Output of a DFT surrogate.

ML-r²SCAN+rVV10 run on In-Zn-Zr-O glass (cation ratio In:Zn:Zr = 78:16:6) (remark: a learned potential made the glass) finished: modulus of elasticity = 108 GPa
ML-r²SCAN+rVV10 run on V3CoTe2Se2S in I-4m2 finished: shear modulus = 29.0 GPa
ML-DFT (r2SCAN) run on Sr2IrNbO6 in C2/m finished: static dielectric constant ε0 = 21.9
ML-hybrid DFT (HSE06) run on CdSc2O4 in Fd-3m finished: estimated electronic band gap = 4.47 eV
ML-DFT (r2SCAN) run on Ta2IrB2 (110) in Immm finished: surface formation energy = 3.05 J/m^2
ML-DFT (r2SCAN) run on Hf2RhIn3 in P63/mmc finished: bare plasma frequency ωpl = 3.06 eV
ML-DFT (r2SCAN) run on BaCaGe in Pnma, temperature: 300 finished: lattice contribution to the thermal conductivity at 300 K (directional average, single isotope per element, r2SCAN + BTE) = 1.52 W m⁻¹ K⁻¹
ML-DFT (r2SCAN) run on ZrO2 with a crystalline CoZrN2 overlayer (remark: a learned potential made the glass) finished: work of separation with slabs frozen at the interface geometry = 2.42 J/m^2
ML-DFT (r2SCAN) run on Mg3CdSb4 in P21 finished: optical permittivity ε_opt = 14.0
ML-DFT (r2SCAN) run on FeBi2 in I4/mcm finished: bare plasma frequency ωpl = 3.82 eV
ML-hybrid DFT (HSE06) run on C12H44N4O16P4 in R3m finished: estimated electronic band gap = 7.51 eV
ML-DFT (r2SCAN) run on RbSrN4Sb4 in P4/mmm finished: E_form = -0.21 eV/atom
ML-DFT (r2SCAN) run on Pd5P in P21/c, (110) surface finished: surface formation energy = 1.42 J/m^2
ML-PBEsol+U run on C13H11Cl2NO4 in P-1 finished: static dielectric constant ε0 = 4.33
ML-DFT-PBEsol run on Li6MoO6 (10-11) in R-3 finished: ionisation energy = 4.95 eV
ML-HSE06 + spin-orbit coupling run on interface of In0.375Al0.625As0.375P0.625 with Al0.375Ga0.625As0.875P0.125 (substrate: GaAs(001)) (remark: this method failed a lab check) finished: valence-band offset (In0.375Al0.625As0.375P0.625 minus Al0.375Ga0.625As0.875P0.125) = -0.33 eV
ML-RPBE run on Tb2OSeF2 (10-11) in P63/m finished: RPBE ΔE_ads(*H) = 0.92 eV
ML-hybrid DFT (HSE06) run on Cu2NiGeSe4 in C2 finished: estimated electronic band gap = 0.72 eV
ML-r²SCAN with HSE06 band edges run on Ge(001)–TaSi2 interface (remark: this method failed a lab check) finished: n-SBH = 0.57 eV
ML-DFT (r2SCAN) run on ZnIn3SnN5 in I-4 finished: shear modulus = 58 GPa
ML-DFT (r2SCAN) run on CsAgMoS4 in P2 finished: electronic part of the relative permittivity at the r²SCAN level = 4.84
ML-r²SCAN+rVV10 run on bilayer of Am2S2O9 (remark: this method failed a lab check) finished: work of adhesion = 0.352 J/m^2
ML-r²SCAN+rVV10 run on BaMgGeS4 (010) in Fdd2 finished: surface formation energy = 0.60 J/m^2
ML-DFT (r2SCAN) run on Al2O3 with a CaY overlayer (remark: a learned potential made the glass; this method failed a lab check) finished: effective work function (EWF) = 3.28 eV
ML-hybrid DFT (HSE06) run on Na2YNpTe4 (001) in P2/m, from the bulk band edges finished: ionisation energy = 3.15 eV
ML-r²SCAN+rVV10 with HSE06 band edges run on PtS(101) (P42/mmc) covered by NbN(10-10) (P-6m2) (remark: this method failed a lab check) finished: n-SBH = 0.87 eV
an ML model of a dielectric-dependent hybrid + spin-orbit coupling run on interface of BaTi0.75Ge0.25O3 with SrHfO3 (substrate: LaScO3(001)) (remark: this method failed a lab check) finished: conduction-band offset (SrHfO3 minus BaTi0.75Ge0.25O3) = 2.40 eV
ML-hybrid DFT (HSE06) run on LiSc3Pd2 in Fd-3m finished: estimated electronic band gap = 0.00 eV
ML-r²SCAN+rVV10 with HSE06 band edges run on NaYS2(10-14) (R-3m) covered by Pt(100) (Fm-3m) (remark: this method failed a lab check) finished: n-SBH = 1.10 eV
ML-r²SCAN+rVV10 run on H-N-Ta glass (36 at.% N and 25 at.% Ta, balance H, 2.080 g/cc) (remark: a learned potential made the glass) finished: modulus of elasticity = 129 GPa
ML-hybrid DFT (HSE06) run on Nd3Be16Cr6Si12 in R-3m (remark: 4f levels left out) finished: estimated electronic band gap = 0.00 eV
an ML model of a dielectric-dependent hybrid + spin-orbit coupling run on SrZr0.25Ge0.75O3/LaLuO3 on La0.5Bi0.5ScO3(001) (remark: this method failed a lab check) finished: valence-band offset (SrZr0.25Ge0.75O3 minus LaLuO3) = -0.42 eV